Estimates for ideal, clean interfaces

monoclinic Ta2Te3(20-1) covered by MgCu2-type YPt2(111)
functional: estimated r2SCAN+rVV10
work per unit area to separate the interface into two free surfaces: 1.3 J/m2

cubic TmAu(100) covered by cubic Mo3Ga(100)
functional: estimated r2SCAN+rVV10
work per unit area to separate the interface into two free surfaces: 3.8 J/m2